Task: estimate the ML-r2SCAN+rVV10 result for CuZn2InS4 in I-42m.
Answer: hole effective mass mh* 1.12 m_e

Q: What does ML-r²SCAN give for BiSc₁₇Ir₆O₃₆ in No. 164?
A: The hole effective mass mh* is 5.6 m_e.

Task: estimate the ML-r²SCAN result for CaBiN3 in Ima2.
Answer: hole effective mass mh* 0.97 m_e

Task: estimate the ML-r²SCAN result for La2MgRuO6 in R-3.
Answer: hole effective mass mh* 4.9 m_e

Q: What does ML-r2SCAN+rVV10 give for Ba₂ZnSe₃ in No. 62?
A: The hole effective mass mh* is 1.07 m_e.

Task: estimate the ML-r²SCAN result for RaMg₂O₃ in No. 71.
Answer: hole effective mass mh* 1.38 m_e

Task: estimate the ML-r2SCAN+rVV10 result for Cs₂CuGaAt₆ in No. 8.
Answer: hole effective mass mh* 1.00 m_e

Task: estimate the ML-r2SCAN+U result for RaMn₂F₆ in No. 162.
Answer: hole effective mass mh* 11.0 m_e

Task: estimate the ML-r²SCAN result for HoSnF₇ in No. 4.
Answer: hole effective mass mh* 19.7 m_e

Task: estimate the ML-r²SCAN result for Cr₂VBO₆ in No. 2.
Answer: hole effective mass mh* 8.4 m_e

Task: estimate the ML-r2SCAN+rVV10 result for Ca₃AlAs₃ in No. 64.
Answer: hole effective mass mh* 0.83 m_e

Task: estimate the ML-r²SCAN result for FrRbSiO₂S in No. 12.
Answer: hole effective mass mh* 5.4 m_e

Task: estimate the ML-r²SCAN result for Sm(SH₃ON)₂(HSO₂)₃ in No. 5.
Answer: hole effective mass mh* 7.4 m_e

Task: estimate the ML model of a calculation of effective masses (r2SCAN on HSE06's structure, without spin-orbit coupling) result for Zn₂GaPN₄ in No. 31.
Answer: direction-averaged hole mass 1.19 m_e

Task: estimate the ML-r²SCAN result for BaMgS2 in Pm.
Answer: hole effective mass mh* 1.04 m_e

Task: estimate the ML-HSE06 with spin-orbit coupling where it matters, averaged at 300 K, over all directions result for K₃Na₃H₁₆Ru₄ in No. 1.
Answer: avg. mh* at the HSE06 level 16.1 m_e